amorphous La84C11O5 at 2.475 g/cm³ by ML-r²SCAN+rVV10 (remark: a learned potential made the glass) -> Young's modulus of elasticity 44.7 GPa
amorphous B71Fe29 oxynitride with 43% N by ML-r²SCAN+rVV10 (remark: a learned potential made the glass) -> Young's modulus of elasticity 85 GPa
amorphous La₀.₃₇Al₀.₂₂Si₀.₂₁B₀.₂O₁.₆₀₅ by ML-r²SCAN+rVV10 (remark: a learned potential made the glass) -> Young's modulus of elasticity 77 GPa
amorphous Ni79P16Zr5 by ML-r2SCAN (remark: a learned potential made the glass; the modulus is about 15% above a fully relaxed glass's) -> Young's modulus of elasticity 121 GPa